Values estimated by a neural network for known or invented materials.

CaBe3O4 (space group Ama2) / ML-r²SCANh / static εr: 9.2
F6Li3Sc (space group No. 33) / ML-r²SCAN+U and HSE06 / static εr: 8.7